Estimates, from a fitted model

# ML-estimated phonon thermal conductivity [W/(m K)]; ML-estimated melting point [kelvins]; ML-estimated volume per atom V₀ [Å³/atom]; ML-estimated thermal conductivity [W/(m K)]; ML-estimated enthalpy of formation [eV/atom]
La0.89Fe3.3Ni0.7Sb12.02 = 1.3, 1100, 23, 1.4, -0.22
Cu₂Ga₀.₀₂Ge₀.₉₈Se₃ = 2.4, 980, 22, 1.7, -0.30
MgTm(NiAs)₂ = 3.3, 1500, 16.4, 13, -0.8
ZrTeS = 3.3, 1600, 26, 3.4, -1.4
Zr₀.₂₄₃Ta₀.₅₆₇CoSb [F-43m, No. 216] = 3.1, 1700, 17.8, 3.1, -0.41
AgAlSeTe = 0.76, 1100, 27, 0.73, -0.57
ZnAl₄SAs₄ = 17, 1800, 22, 12, -0.68
Ge₀.₉₉Ti₀.₀₂S₀.₀₄Te₀.₉₆ = 1.4, 830, 27, 1.4, -0.21